Machine-learning estimates, not calculations

{"formula": "rhombohedral Ti5Al2C3(0001)/hexagonal Sc5Si3(0001)", "xc": "ML-estimated r2SCAN+rVV10", "ideal work of separation (W_sep) [J m⁻²]": 3.6}
{"formula": "cubic NdZn(100)/cubic ZrB12(100)", "xc": "ML-estimated r2SCAN+rVV10", "ideal work of separation (W_sep) [J m⁻²]": 3.92}
{"formula": "cubic CaF2(110)/orthorhombic BaB2Se6(001)", "xc": "ML-estimated r2SCAN+rVV10", "ideal work of separation (W_sep) [J m⁻²]": 0.44}
{"formula": "Zr(0001) on top of spinel-type ZnAl2O4(001)", "xc": "ML-estimated r2SCAN+rVV10", "remark": "this method failed a lab check: a work of adhesion's change between two substrates", "separation work [J m⁻²]": 2.02}
{"formula": "tetragonal TaO2(101)/hexagonal Zr3Al3C5(0001)", "xc": "ML-estimated r2SCAN+rVV10", "ideal work of separation (W_sep) [J m⁻²]": 2.24}
{"formula": "orthorhombic Ca2Ge(001)/cubic RbF(100)", "xc": "ML-estimated r2SCAN+rVV10", "ideal work of separation (W_sep) [J m⁻²]": 0.61}
{"formula": "tetragonal Cu2CdGeSe4(001)/tetragonal MgGeP2(001)", "xc": "ML-estimated r2SCAN+rVV10", "ideal work of separation (W_sep) [J m⁻²]": 0.85}
{"formula": "tetragonal BaTiO3(110)/tetragonal LaCuOSe(100)", "xc": "ML-estimated r2SCAN+rVV10", "ideal work of separation (W_sep) [J m⁻²]": 1.11}
{"formula": "Fm-3m Ag(111) on Fm-3m LaMg3(110)", "xc": "ML-estimated r2SCAN+rVV10", "ideal work of separation (W_sep) [J m⁻²]": 2.01}
{"formula": "monoclinic Pt6Si5(001)/hexagonal MgB2(10-10)", "xc": "ML-estimated r2SCAN+rVV10", "ideal work of separation (W_sep) [J m⁻²]": 3.51}
{"formula": "hexagonal Zr(10-10)/orthorhombic BaPd(010)", "xc": "ML-estimated r2SCAN+rVV10", "ideal work of separation (W_sep) [J m⁻²]": 1.77}
{"formula": "cubic PdSb2(111)/cubic ZrMo2(111)", "xc": "ML-estimated r2SCAN+rVV10", "ideal work of separation (W_sep) [J m⁻²]": 4.06}
{"formula": "cubic HfW2(100)/tetragonal Nb3Si2(100)", "xc": "ML-estimated r2SCAN+rVV10", "ideal work of separation (W_sep) [J m⁻²]": 4.85}
{"formula": "monoclinic Pd7Se2(001)/orthorhombic IrSi(011)", "xc": "ML-estimated r2SCAN+rVV10", "ideal work of separation (W_sep) [J m⁻²]": 2.81}
{"formula": "hexagonal Hf(0001)/cubic Mo3Si(110)", "xc": "ML-estimated r2SCAN+rVV10", "ideal work of separation (W_sep) [J m⁻²]": 4.49}
{"formula": "monoclinic NbAs2(20-1)/tetragonal MnPt(110)", "xc": "ML-estimated r2SCAN+rVV10", "ideal work of separation (W_sep) [J m⁻²]": 2.69}
{"formula": "V(110) on top of Ta-terminated TaN(0001) (ε-TaN type)", "xc": "ML-estimated r2SCAN+rVV10", "remark": "this method has passed no lab check, and failed one on pairs that react", "separation work [J m⁻²]": 5.52}
{"formula": "cubic Pd(100)/trigonal HfTe2(0001)", "xc": "ML-estimated r2SCAN+rVV10", "ideal work of separation (W_sep) [J m⁻²]": 1.52}
{"formula": "tetragonal AgLaOS(001)/orthorhombic YCuS2(100)", "xc": "ML-estimated r2SCAN+rVV10", "ideal work of separation (W_sep) [J m⁻²]": 0.98}
{"formula": "cubic PtIn2(111)/hexagonal RhTe(10-10)", "xc": "ML-estimated r2SCAN+rVV10", "ideal work of separation (W_sep) [J m⁻²]": 1.3}
{"formula": "tetragonal Zr5Te4(110)/cubic ErMg(100)", "xc": "ML-estimated r2SCAN+rVV10", "ideal work of separation (W_sep) [J m⁻²]": 1.7}
{"formula": "cubic BaO(100)/tetragonal CuPN2(101)", "xc": "ML-estimated r2SCAN+rVV10", "ideal work of separation (W_sep) [J m⁻²]": 1.64}
{"formula": "Pnma TiSi(210) on Pbam Pb3O4(100)", "xc": "ML-estimated r2SCAN+rVV10", "remark": "this method failed a lab check: work of separation", "ideal work of separation (W_sep) [J m⁻²]": 2.69}
{"formula": "orthorhombic HfSi(110)/cubic CuCl(110)", "xc": "ML-estimated r2SCAN+rVV10", "remark": "this method failed a lab check: work of separation", "ideal work of separation (W_sep) [J m⁻²]": 1.92}
{"formula": "P63/mmc Ru(0001) on Fd-3m LiZn(100)", "xc": "ML-estimated r2SCAN+rVV10", "ideal work of separation (W_sep) [J m⁻²]": 2.9}
{"formula": "cubic TiC(100)/cubic CdS(110)", "xc": "ML-estimated r2SCAN+rVV10", "remark": "this method failed a lab check: work of separation", "ideal work of separation (W_sep) [J m⁻²]": 0.66}
{"formula": "tetragonal Pd4S(110)/rhombohedral BiAlO3(11-20)", "xc": "ML-estimated r2SCAN+rVV10", "remark": "this method failed a lab check: work of separation", "ideal work of separation (W_sep) [J m⁻²]": 1.83}
{"formula": "Fd-3m ScNi2(110) on Fddd TiGe2(111)", "xc": "ML-estimated r2SCAN+rVV10", "ideal work of separation (W_sep) [J m⁻²]": 3.5}
{"formula": "cubic Ca(111)/rhombohedral ZrCl2(0001)", "xc": "ML-estimated r2SCAN+rVV10", "remark": "this method failed a lab check: work of separation", "ideal work of separation (W_sep) [J m⁻²]": 0.33}
{"formula": "trigonal TiTe2(0001)/cubic Yb(111)", "xc": "ML-estimated r2SCAN+rVV10", "ideal work of separation (W_sep) [J m⁻²]": 1.9}
{"formula": "tetragonal NbAs(001)/cubic LaPd3(110)", "xc": "ML-estimated r2SCAN+rVV10", "ideal work of separation (W_sep) [J m⁻²]": 3.47}
{"formula": "cubic Pb(100)/orthorhombic CaTiO3(010)", "xc": "ML-estimated r2SCAN+rVV10", "remark": "this method failed a lab check: work of separation", "ideal work of separation (W_sep) [J m⁻²]": 0.54}